Machine-learning estimates, not calculations

ML-predicted r2SCAN+rVV10 run on TaMoN(001)/Co2MnGe(100) finished: interface separation energy = 2.75 J/m2
ML-predicted r2SCAN+rVV10 run on I4/mmm Hf3Te2(001) on I4/mmm NbPd3(001) finished: interface separation energy = 1.48 J/m2
ML-predicted r2SCAN+rVV10 run on Ru2Si(010)/LaRh2(100) finished: interface separation energy = 3.55 J/m2
ML-predicted r2SCAN+rVV10 run on TaN(11-20) [P-6m2]/Sc2C(0001) finished: interface separation energy = 3.28 J/m2
ML-predicted r2SCAN+rVV10 run on Fd-3m MgIn2S4(100) on F-43m AlP(100) finished: interface separation energy = 2.2 J/m2
ML-predicted r2SCAN+rVV10 run on Fe3Al(110)/Pt3Si(10-1) finished: interface separation energy = 4.01 J/m2
ML-predicted r2SCAN+rVV10 run on BaO(100)/Li2Te(110) finished: interface separation energy = 0.49 J/m2
ML-predicted r2SCAN+rVV10 run on FeSe2(101)/InGaAs2(001) [zincblende (100)] finished: interface separation energy = 0.96 J/m2
ML-predicted r2SCAN+rVV10 run on TiRu(111)/TiRe(111) finished: interface separation energy = 7.18 J/m2
ML-predicted r2SCAN+rVV10 run on MgO(100)/Mg3Nb6O11(0001) finished: interface separation energy = 0.95 J/m2
ML-predicted r2SCAN+rVV10 run on HfGe2(010)/Zr5Si3(10-10) finished: interface separation energy = 3.86 J/m2
ML-predicted r2SCAN+rVV10 run on OsSi(100)/SnO2(100) finished: interface separation energy = 2.21 J/m2
ML-predicted r2SCAN+rVV10 run on Bi2S3(100)/CuInS2(110) finished: interface separation energy = 0.44 J/m2
ML-predicted r2SCAN+rVV10 run on Ta2C(01-11)/TcP3(100) (remark: this method failed a lab check: work of separation) finished: interface separation energy = 2.83 J/m2
ML-predicted r2SCAN+rVV10 run on BaMoO3(100)/VB(010) finished: interface separation energy = 4.1 J/m2
ML-predicted r2SCAN+rVV10 run on FeRh(110)/Na3P(0001) (remark: this method failed a lab check: work of separation) finished: interface separation energy = 1.26 J/m2
ML-predicted r2SCAN+rVV10 run on TaP(103)/SmSI(0001) (remark: this method failed a lab check: work of separation) finished: interface separation energy = 0.23 J/m2
ML-predicted r2SCAN+rVV10 run on Au(111)/Ti3AlC(111) finished: interface separation energy = 4.13 J/m2
ML-predicted r2SCAN+rVV10 run on CrB4(100)/NaCl(100) (remark: this method failed a lab check: work of separation) finished: interface separation energy = 1.38 J/m2
ML-predicted r2SCAN+rVV10 run on Bi2S3(100)/Na3OCl(110) finished: interface separation energy = 0.73 J/m2
ML-predicted r2SCAN+rVV10 run on ZrSi2(001)/PbS(100) (remark: this method failed a lab check: work of separation) finished: interface separation energy = 1.09 J/m2
ML-predicted r2SCAN+rVV10 run on Ag2F(10-10)/WN(10-10) finished: interface separation energy = 1.49 J/m2
ML-predicted r2SCAN+rVV10 run on Fm-3m Ca(111) on Fm-3m Co2FeAl(100) finished: interface separation energy = 2.63 J/m2
ML-predicted r2SCAN+rVV10 run on LaMg(100)/Th3N4(0001) (remark: this method failed a lab check: work of separation) finished: interface separation energy = 1.6 J/m2